Estimates, from a fitted model

# ML-estimated lattice constant a [ångströms]; ML-estimated Debye characteristic temperature [K]; ML-estimated highest optical mode frequency [cm⁻¹]
tetragonal Ge3Ni (P42/mnm) 5.86, 364, 266
cubic As2La4Sn (I-43d) 9.8, 216, 193
TbMn2Ge2 (P-3m1) 4.03, 341, 276
hexagonal BRu3Tl (P-62m) 6.20, 290, 617
cubic CoF6KNa2 (Fm-3m) 8.8, 363, 576
rhombohedral CuPd2Y4Zn (R-3m) 4.81, 251, 169
cubic Cl3Na15P4Se16 (I-43d) 9.8, 203, 458
NaEuAs (P63/mmc) 5.24, 237, 186
LaRhGe (P4/nmm) 4.45, 241, 230
tetragonal Eu2Ge2OSe6Zn (P-421m) 9.4, 210, 468
tetragonal TeCl2 (tellurium(II) chloride) (P42/mbc) 8.8, 149, 314
cubic Na2CoHC6N6 (Fm-3m) 9.7, 293, 2759
PtI2 (R-3m) 4.44, 121, 187
NiFeSi3 (I4mm) 3.97, 539, 419
Sm2InPd2 (P4/mbm) 7.7, 216, 174
tetragonal B2NRh2Y (I4/mmm) 3.77, 395, 1102